Properties predicted by machine learning for known or invented materials

cobalt gallium sulfide (Co2Ga4S9) (P21/m) was studied in ML-r2SCAN, over all directions, where its effective mass of electrons equals 2.6 m_0.
PdU3CaBa3O13 (Imma) was studied in ML-r2SCAN+U, where its effective mass of electrons equals 17 m_0.
K2NpCu2S3O (C2/m) was studied in ML-r²SCAN, where its effective mass of electrons equals 7 m_0.
Na2PtTeO6 (R3) was studied in ML-r²SCAN, where its effective mass of electrons equals 2.7 m_0.
Within ML-r²SCAN, zinc iron sulfide (ZnFeS2) (R-3) is found to have an effective mass of electrons of 5 m_0.
Al2GaBN4 (P42/mmc) was studied in ML-r²SCAN, where its effective mass of electrons equals 0.4 m_0.
Within ML-r2SCAN+rVV10, C18H16O3 (P-1) is found to have an effective mass of electrons of 8 m_0.
PaHTe2 (R3m) was studied in ML-r2SCAN+rVV10, where its effective mass of electrons equals 4 m_0.
SrBr2 (P4/n) was studied in ML-r2SCAN+rVV10, where its effective mass of electrons equals 0.4 m_0.
Within ML-r²SCAN, gallium molybdenum oxide (Ga2MoO6) (C2) is found to have an effective mass of electrons of 3 m_0.
Within ML-r2SCAN, without spin-orbit coupling, over all directions, Zn2GeSiN4 (I-4) is found to have an effective mass of electrons of 0.3 m_0.
Within ML-r²SCAN, copper beryllium oxide (Cu3BeO4) (P21/c) is found to have an effective mass of electrons of 5 m_0.
Within ML-r2SCAN+rVV10, SmPS (Pnma) is found to have an effective mass of electrons of 0.3 m_0.
Within ML-r2SCAN+rVV10, Cs2Li2HgAs2 (R-3m) is found to have an effective mass of electrons of 0.4 m_0.
Zn2OSe (P21/c) was studied in ML-r2SCAN+rVV10, where its effective mass of electrons equals 0.16 m_0.
Within ML-r2SCAN+U, Ag2Sr3P4O14 (P-1) is found to have an effective mass of electrons of 0.6 m_0.
Within ML-r2SCAN+rVV10, potassium calcium thorium telluride (K2CaThTe4) (P2/m) is found to have an effective mass of electrons of 0.7 m_0.
Within ML-r2SCAN+U, gadolinium magnesium hafnium oxide (Gd2MgHfO6) (P21/m) is found to have an effective mass of electrons of 5 m_0.
Within ML-r²SCAN, cobalt iron oxide (Co2Fe4O9) (P-3c1) is found to have an effective mass of electrons of 7 m_0.
mercury sulfide (HgS2) (Pnnm) was studied in ML-r2SCAN+rVV10, where its effective mass of electrons equals 0.4 m_0.
calcium lanthanum carbide (CaLa2C6) (P21/c) was studied in ML-r²SCAN, where its effective mass of electrons equals 0.8 m_0.
Within ML-r²SCAN, CsRb3H12 (Cmcm) is found to have an effective mass of electrons of 1.0 m_0.
strontium zinc antimonide (Sr2ZnSb2) (Cmc21) was studied in ML-r2SCAN+rVV10, where its effective mass of electrons equals 0.26 m_0.
potassium thallium scandium fluoride (KTl2Sc3F12) (R-3m) was studied in ML-r²SCAN, where its effective mass of electrons equals 3 m_0.